Estimated by a model fitted to DFT

surrogate r2SCAN+rVV10 predicts that P63/mcm Zr5Ge3(10-10) on Fd-3m ZrW2(100) has a work of separation of 4.59 J/m^2.
surrogate r2SCAN+rVV10 predicts that P-3m1 Nd2O2S(0001) on I4/mmm Ba2ZrS4(001) has a work of separation of 0.62 J/m^2.
surrogate r2SCAN+rVV10 gives P4/mmm FePd(001) on I-42m Cu2HgGeS4(001) (remark: this method failed a lab check: work of separation) a work of separation of 2.54 J/m^2.
surrogate r2SCAN+rVV10 gives P63/mmc C(0001) on Imm2 Cu2SnTe3(101) a work of separation of 0.24 J/m^2.
surrogate r2SCAN+rVV10 gives Pm-3m NbO(100) on Pm-3m TiTc(100) a work of separation of 6.96 J/m^2.
surrogate r2SCAN+rVV10 gives SrTl (111) [Pm-3m] on SiO2 (101) [P4_12_12] (remark: this method failed a lab check: work of separation) a work of separation of 2.41 J/m^2.
surrogate r2SCAN+rVV10 predicts that the Ru (0001)/Ta-terminated TaB2 (0001) interface (remark: this method has passed no lab check, and failed one on pairs that react) has a work of separation of 6.06 J/m^2.
surrogate r2SCAN+rVV10 gives Cmcm Pd3Te2(010) on Fddd TiSi2(111) a work of separation of 2.26 J/m^2.
surrogate r2SCAN+rVV10 gives Fm-3m ZrO2(111) on Pnma GeS(100) a work of separation of 0.41 J/m^2.
surrogate r2SCAN+rVV10 predicts that Nb5Ge3 (110) [I4/mcm] on NaBr (110) [Fm-3m] (remark: this method failed a lab check: work of separation) has a work of separation of 0.77 J/m^2.
surrogate r2SCAN+rVV10 gives the TiAl (101)/Co-terminated CoSi (111) interface (remark: this method has passed no lab check, and failed one on pairs that react) a work of separation of 3.53 J/m^2.
surrogate r2SCAN+rVV10 predicts that Ca2PI (10-14) [R-3m] on ZrCoBi (110) [F-43m] has a work of separation of 1 J/m^2.
surrogate r2SCAN+rVV10 predicts that HoMg (110) [Pm-3m] on Nb2B3 (010) [Cmcm] has a work of separation of 3.17 J/m^2.
surrogate r2SCAN+rVV10 gives LuRh2 (111) [Fd-3m] on ZrRu (110) [Pm-3m] a work of separation of 4.33 J/m^2.
surrogate r2SCAN+rVV10 predicts that NiSb (10-10) [P6_3/mmc] on TiSb2 (110) [I4/mcm] has a work of separation of 1.62 J/m^2.
surrogate r2SCAN+rVV10 gives Ti5Al2C3 (0001) [R-3m] on Bi2O2Te (112) [I4/mmm] (remark: this method failed a lab check: work of separation) a work of separation of 4.38 J/m^2.
surrogate r2SCAN+rVV10 predicts that Pt3Ge2 (100) [Pnma] on YAg (100) [Pm-3m] has a work of separation of 5 J/m^2.
surrogate r2SCAN+rVV10 predicts that MoP (10-11) [P-6m2] on SrAg5 (11-21) [P6/mmm] has a work of separation of 2.25 J/m^2.
surrogate r2SCAN+rVV10 predicts that Sm (0001) [P6_3/mmc] on VIr3 (111) [Pm-3m] has a work of separation of 3.97 J/m^2.
surrogate r2SCAN+rVV10 predicts that P6/mmm YCu5(10-10) on R-3m Tl2O(0001) (remark: this method failed a lab check: work of separation) has a work of separation of 1.12 J/m^2.
surrogate r2SCAN+rVV10 gives PaAs (100) [Fm-3m] on SrZrO3 (010) [Pnma] (remark: this method failed a lab check: work of separation) a work of separation of 2.02 J/m^2.
surrogate r2SCAN+rVV10 gives Ba3SiO5 (112) [I4/mcm] on BaNb2O6 (010) [C222_1] a work of separation of 0.69 J/m^2.
surrogate r2SCAN+rVV10 gives TbZn (110) [Pm-3m] on CaMgC2O6 (10-11) [R-3] (remark: this method failed a lab check: work of separation) a work of separation of 0.94 J/m^2.
surrogate r2SCAN+rVV10 predicts that SmSI (0001) [R-3m] on SnO2 (100) [P4_2/mnm] has a work of separation of 0.18 J/m^2.